# Surrogate-model predictions

When amorphous Ta43Al32Mg25 oxide is calculated with ML-DFT (r2SCAN) (remark: a learned potential made the glass), the E_form is -3.01 eV atom⁻¹.

We ran ML-r²SCAN+rVV10 with HSE06 band edges on CaZrO₃ (001) with a Cu (111) overlayer and found that its n-type SBH is 1.91 eV.

We ran ML-GW (G0W0 from r²SCAN) on BaV₂O₆ in C2/m and found that its predicted energy gap is 4.97 eV.

When glassy La₀.₃₇Al₀.₃₅Hf₀.₂₂Ti₀.₀₆O₁.₆₄ is calculated with ML-r²SCAN+rVV10 (remark: a learned potential made the glass), the E-modulus is 106 GPa.

We ran ML-r²SCAN+rVV10 on BaPd (010)/YCuS₂ (101) (remark: this method failed a lab check) and found that its work of separation per unit area is 0.92 J m⁻².

When a film of MgCN₂ (011̄2) on MgF₂ (101) is calculated with ML-r²SCAN+rVV10 with HSE06 band edges, the valence band offset (film relative to the substrate) is 4.11 eV.

We ran ML-r²SCAN+rVV10 on amorphous Al66B34 oxide (remark: a learned potential made the glass) and found that its E_form is -2.97 eV atom⁻¹.

We ran ML-DFT (r2SCAN) on the Sr impurity in Ag at T = 600 K and found that its grain boundary segregation free energy is -0.90 eV.